Predictions of a model fitted to DFT (not first-principles results):

Compound & Symmetry & Theory & Young's modulus of elasticity [GPa] \\
\hline
GdSn2O5 & Pbam & ML-r2SCAN+U & 155 \\
rhombohedral Ti$_{4}$FeIn$_{3}$O$_{14}$ & R$\bar{3}$m & ML-r2SCAN+U & 232 \\
monoclinic Ga$_{2}$Na$_{2}$As$_{3}$ & P2$_{1}$/c & ML-r2SCAN & 54 \\
monoclinic ruthenium diarsenide & P2$_{1}$/m & ML-r2SCAN & 276 \\